Machine-learning estimates, not calculations

estimated DFT-HSE06 predicts that Cu on Ga's site next to a vacancy of Ga in wurtzite GaN (P63mc) (remark: shallow levels aren't counted) has a (0/1−) thermodynamic transition level above the valence band edge of 1.34 eV.

estimated DFT-HSE06 gives a pair made of a vanadium interstitial and a Na interstitial in elemental silicon-I (remark: shallow levels aren't counted) a (2+/1+) thermodynamic transition level above the valence band edge of 0.57 eV.